Machine-learning estimates, not calculations

[ML-predicted r2SCAN+rVV10] GaSb (110) covered by NaI (100): ideal work of separation = 0.18 J m-2